Surrogate-model predictions

Q: What does ML-HSE06 give for a nearest-neighbor pair of Li at a C site and an In atom occupying a C site in diamond (C) (remark: shallow levels aren't counted)?
A: The transition level above valence band (+2/+1) is 0.23 eV.

Q: What does ML-HSE06 give for the +2 state of interstitial C in zinc-blende GaAs?
A: The kinetic barrier to long-range diffusion is 1.1 eV.

Q: What does ML-predicted HSE06 give for a complex of Al in place of one Ge atom and Mg in place of one Ge atom in alpha-quartz GeO2?
A: The binding energy for Al_Ge(0) + Mg_Ge(+2) → Al_Ge–Mg_Ge(+2) is 1.37 eV.

Task: estimate the ML-HSE06 result for interstitial C next to interstitial Ga in wurtzite GaN (space group P63mc).
Answer: binding energy (positive if they attract) (C_i(-1) + Ga_i(+1) + e⁻ → C_i–Ga_i(-1)) 2.55 eV